Predictions of a model fitted to DFT for real and hypothetical materials.

In0.5Al0.5P/In0.25Al0.75As0.3125P0.6875 on Al0.75Ga0.25P(001) by ML-HSE06 + SOC (remark: this method failed a lab check) => CBM of In0.25Al0.75As0.3125P0.6875 relative to In0.5Al0.5P -0.06 eV
In0.3125Al0.25Ga0.4375As0.25P0.75/GaAs0.8125Sb0.1875 on GaAs(110) by ML-HSE06 + SOC (remark: this method failed a lab check) => CBM of GaAs0.8125Sb0.1875 relative to In0.3125Al0.25Ga0.4375As0.25P0.75 -0.28 eV
junction between CdSe and CdS0.25Se0.625Te0.125, (001) orientation, at the in-plane lattice constant of Al0.625Ga0.375Sb by ML-HSE06 + SOC (remark: this method failed a lab check) => CBM of CdS0.25Se0.625Te0.125 relative to CdSe 0.06 eV
junction between Ga0.75Al0.25As and Ga0.1875Al0.8125As, (001) orientation, at the in-plane lattice constant of InP by ML-HSE06 + SOC (remark: this method failed a lab check) => CBM of Al0.8125Ga0.1875As relative to Al0.25Ga0.75As 0.23 eV
junction between In0.1875Ga0.8125As0.625Sb0.375 and In0.4375Al0.5Ga0.0625As0.75P0.25, (001) orientation, at the in-plane lattice constant of InP by ML-HSE06 + SOC (remark: this method failed a lab check) => CBM of In0.4375Al0.5Ga0.0625As0.75P0.25 relative to In0.1875Ga0.8125As0.625Sb0.375 0.33 eV
CdS/Al0.25Ga0.75As on Ge(110) by ML-HSE06 + SOC (remark: this method failed a lab check) => CBM of Al0.25Ga0.75As relative to CdS 0.78 eV
junction between Ga0.875In0.125N and AlN, (0001) orientation, at the in-plane lattice constant of AlN by ML-HSE06 + SOC (remark: this method failed a lab check) => CBM of AlN relative to In0.125Ga0.875N 1.72 eV
junction between ZnO and Ga0.125Al0.875N, (0001) orientation, at the in-plane lattice constant of GaN by ML-HSE06 + SOC (remark: this method failed a lab check) => CBM of Al0.875Ga0.125N relative to ZnO 1.50 eV
junction between Ge and In0.8125Al0.0625Ga0.125P, (110) orientation, at the in-plane lattice constant of Ge by ML-HSE06 + SOC (remark: this method failed a lab check) => CBM of In0.8125Al0.0625Ga0.125P relative to Ge 0.07 eV
In0.5625Ga0.4375As0.0625Sb0.9375/AlSb on AlP0.3125Sb0.6875(110) by ML-HSE06 + SOC (remark: this method failed a lab check) => CBM of AlSb relative to In0.5625Ga0.4375As0.0625Sb0.9375 0.36 eV
GaAs0.125Sb0.875/Al0.25Ga0.75As on In0.3125Ga0.6875As(001) by ML-HSE06 + SOC (remark: this method failed a lab check) => CBM of Al0.25Ga0.75As relative to GaAs0.125Sb0.875 -0.27 eV
junction between Ga0.375Al0.625As and Ge, (001) orientation, at the in-plane lattice constant of GaAs by ML-HSE06 + SOC (remark: this method failed a lab check) => CBM of Ge relative to Al0.625Ga0.375As -0.22 eV
Al0.75Ga0.25As0.3125P0.6875/In0.875Al0.125P on GaAs(001) by ML-HSE06 + SOC (remark: this method failed a lab check) => CBM of In0.875Al0.125P relative to Al0.75Ga0.25As0.3125P0.6875 0.06 eV
junction between GaN and Mg0.0625Cd0.25Zn0.6875O, (0001) orientation, at the in-plane lattice constant of GaN by ML-HSE06 + SOC (remark: this method failed a lab check) => CBM of Mg0.0625Cd0.25Zn0.6875O relative to GaN -0.85 eV
junction between Hg0.375Mg0.625Se0.0625Te0.9375 and Zn0.125Mg0.875S0.0625Te0.9375, (110) orientation, at the in-plane lattice constant of Zn0.6875Cd0.3125Te by ML-HSE06 + SOC (remark: this method failed a lab check) => CBM of Zn0.125Mg0.875S0.0625Te0.9375 relative to Hg0.375Mg0.625Se0.0625Te0.9375 0.86 eV
junction between In0.8125Ga0.1875P0.625Sb0.375 and Al0.125In0.875As, (001) orientation, at the in-plane lattice constant of GaSb by ML-HSE06 + SOC (remark: this method failed a lab check) => CBM of In0.875Al0.125As relative to In0.8125Ga0.1875P0.625Sb0.375 -0.29 eV